Estimates, from a fitted model

# ML-estimated elastic stiffness c_12 [GPa]; ML-estimated average volume per atom [Å³]
Cs3Li3Tb2S3O15 33.3 15.13
TaS 121 15.57
NaCdF3 39.3 13.73
Pt3Ni 208 14.11
Cu0.94Au0.06 123 12.08
GdZn6 54 17.05
CsMgI0.75Cl2.25 12.2 31.2
V0.93Fe0.07 129 13.51
Ta2NbSb 127 18.27
Zr(MoSe4)2 17.6 24.9
YVIn4O10 112 12.35
TaInCoC 113 13.73
Al7As4P3 56 21.7
CeRu1.12As0.88Si2 (I4/mmm) 80 18.06
V6Ni 136 13.30
Co0.2Ni0.8 153 10.92